# Values estimated by a neural network (not simulated directly)

We ran ML-r2SCAN+rVV10 on amorphous B85Pb15 oxide (remark: a learned potential made the glass) and found that its average cation CN is 3.64.
When amorphous S70Hf11Mg10Zn9 oxide is calculated with ML-r2SCAN+rVV10 (remark: a learned potential made the glass), the average cation CN is 4.34.
When a-Bi₂O₃–K₂O–ZnO (52.2 mol% Bi₂O₃, 21.7 mol% K₂O, 26.1 mol% ZnO) is calculated with ML-r2SCAN+rVV10 (remark: a learned potential made the glass), the average cation CN is 4.68.
We ran ML-r2SCAN+rVV10 on a-ZrO₂-TiO₂-SiO₂ (molar ratio 87:9:4) (remark: a learned potential made the glass) and found that its average cation CN is 6.39.
We ran ML-r2SCAN+rVV10 on a-SiO₂–Al₂O₃–ZnO (89.5 mol% SiO₂, 5.3 mol% Al₂O₃, 5.3 mol% ZnO) (remark: a learned potential made the glass) and found that its average cation CN is 3.98.
We ran ML-r2SCAN+rVV10 on a-TiO₂–Bi₂O₃ (72.6 mol% TiO₂, 27.4 mol% Bi₂O₃) (remark: a learned potential made the glass) and found that its average cation CN is 5.68.
We ran ML-r2SCAN+rVV10 on a-GeO₂–TiO₂–Nb₂O₅–HfO₂ (55.3 mol% GeO₂, 27.7 mol% TiO₂, 6.4 mol% Nb₂O₅, 10.6 mol% HfO₂) (remark: a learned potential made the glass) and found that its average cation CN is 4.77.
We ran ML-r2SCAN+rVV10 on a-Nb₂O₅-P₂O₅ (molar ratio 96:4) (remark: a learned potential made the glass) and found that its average cation CN is 5.45.
When a-Lu₂O₃–ZrO₂–HfO₂ (57.5 mol% Lu₂O₃, 23.6 mol% ZrO₂, 18.9 mol% HfO₂) is calculated with ML-r2SCAN+rVV10 (remark: a learned potential made the glass), the average cation CN is 6.11.
We ran ML-r2SCAN+rVV10 on amorphous Hf74Mg26 oxynitride with 45% N (remark: a learned potential made the glass) and found that its average cation CN is 5.50.
When a-B₂O₃–La₂O₃–TiO₂–SiO₂ (57.5 mol% B₂O₃, 19.5 mol% La₂O₃, 12.4 mol% TiO₂, 10.6 mol% SiO₂) is calculated with ML-r2SCAN+rVV10 (remark: a learned potential made the glass), the average cation CN is 4.39.
When a-La₂O₃–HfO₂–Al₂O₃ (38.6 mol% La₂O₃, 42.5 mol% HfO₂, 18.9 mol% Al₂O₃) is calculated with ML-r2SCAN+rVV10 (remark: a learned potential made the glass), the average cation CN is 6.09.
We ran ML-r2SCAN+rVV10 on a-SiO₂–Ga₂O₃–SnO₂ (72.2 mol% SiO₂, 11.1 mol% Ga₂O₃, 16.7 mol% SnO₂) (remark: a learned potential made the glass) and found that its average cation CN is 4.24.
When amorphous P63Hf27S10 oxide is calculated with ML-r2SCAN+rVV10 (remark: a learned potential made the glass), the average cation CN is 4.59.
We ran ML-r2SCAN+rVV10 on amorphous Zr70Co30 oxide (remark: a learned potential made the glass) and found that its average cation CN is 6.02.
When a-LaON₀.₃₃ is calculated with ML-r2SCAN+rVV10 (remark: a learned potential made the glass), the average cation CN is 5.62.
When a-Si₀.₇₇Y₀.₂₃O₀.₅₁N₀.₉₁ is calculated with ML-r2SCAN+rVV10 (remark: a learned potential made the glass), the average cation CN is 4.54.
We ran ML-r2SCAN+rVV10 on a-Al₂O₃–Sc₂O₃–BaO (55.2 mol% Al₂O₃, 17.2 mol% Sc₂O₃, 27.6 mol% BaO) (remark: a learned potential made the glass) and found that its average cation CN is 5.13.
When amorphous Zr73Y27 oxide is calculated with ML-r2SCAN+rVV10 (remark: a learned potential made the glass), the average cation CN is 6.53.
When amorphous Zr54Co27Ti19 oxide is calculated with ML-r2SCAN+rVV10 (remark: a learned potential made the glass), the average cation CN is 5.93.
When amorphous Si41Sn40Zn19 oxide is calculated with ML-r2SCAN+rVV10 (remark: a learned potential made the glass), the average cation CN is 4.73.
When a-Si₀.₇₃Al₀.₂₇O₀.₉₉N₀.₅₈ is calculated with ML-r2SCAN+rVV10 (remark: a learned potential made the glass), the average cation CN is 4.06.
We ran ML-r2SCAN+rVV10 on a-HfO₂–Ga₂O₃–TeO₂ (78.7 mol% HfO₂, 9.3 mol% Ga₂O₃, 12 mol% TeO₂) (remark: a learned potential made the glass) and found that its average cation CN is 5.88.
When a-Al₂O₃–SiO₂–SrO (52.7 mol% Al₂O₃, 29 mol% SiO₂, 18.3 mol% SrO) is calculated with ML-r2SCAN+rVV10 (remark: a learned potential made the glass), the average cation CN is 4.66.
We ran ML-r2SCAN+rVV10 on a-Al₂O₃–WO₃–SiO₂ (26.6 mol% Al₂O₃, 48.1 mol% WO₃, 25.3 mol% SiO₂) (remark: a learned potential made the glass) and found that its average cation CN is 4.47.
We ran ML-r2SCAN+rVV10 on amorphous Zr34Hf24Al24Ni18 oxynitride with 28% N (remark: a learned potential made the glass) and found that its average cation CN is 5.46.
When amorphous Si82Al18 oxynitride with 59% N is calculated with ML-r2SCAN+rVV10 (remark: a learned potential made the glass), the average cation CN is 4.03.
We ran ML-r2SCAN+rVV10 on amorphous Zr39Zn36Hf25 oxynitride with 20% N (remark: a learned potential made the glass) and found that its average cation CN is 5.48.
We ran ML-r2SCAN+rVV10 on a-Hf₀.₆₅Al₀.₃₅O₁.₂₄N₀.₃₉ (remark: a learned potential made the glass) and found that its average cation CN is 5.54.
When a-Ga₂O₃–HfO₂ (58.7 mol% Ga₂O₃, 41.3 mol% HfO₂) is calculated with ML-r2SCAN+rVV10 (remark: a learned potential made the glass), the average cation CN is 5.05.
When a-B₂O₃–SiO₂–ZnO–P₂O₅ (31.5 mol% B₂O₃, 33.6 mol% SiO₂, 32.2 mol% ZnO, 2.7 mol% P₂O₅) is calculated with ML-r2SCAN+rVV10 (remark: a learned potential made the glass), the average cation CN is 3.58.
We ran ML-r2SCAN+rVV10 on a-SiO₂–SrO (80 mol% SiO₂, 20 mol% SrO) (remark: a learned potential made the glass) and found that its average cation CN is 4.50.